Estimated by a model fitted to DFT

SiC2N4 (100) covered by CdZnTe2 (100) [zincblende (110)] | surrogate r2SCAN+rVV10 | work of separation: 1.01 J/m²
I4/mcm Hf2Ge(211) on Pnma Ni2Ge(001) | surrogate r2SCAN+rVV10 | work of separation: 3.84 J/m²
CaGa4O7 (100) covered by RuB2 (001) | surrogate r2SCAN+rVV10 (remark: this method failed a lab check: work of separation) | work of separation: 2.57 J/m²
Fm-3m Cs2SnCl6(100) on Fd-3m La2Sn2O7(100) | surrogate r2SCAN+rVV10 | work of separation: 0.55 J/m²
Li3PO4 (010)–Bi (0001) interface | surrogate r2SCAN+rVV10 (remark: this method failed a lab check: a work of adhesion's change between two substrates) | work of separation: 0.26 J/m²
Fm-3m TiC(100) on Pm-3m NbO(100) | surrogate r2SCAN+rVV10 | work of separation: 4.9 J/m²
RbLaO2 (0001) covered by SnS (100) | surrogate r2SCAN+rVV10 | work of separation: 0.22 J/m²
YP (100) covered by Pt (100) | surrogate r2SCAN+rVV10 | work of separation: 3.33 J/m²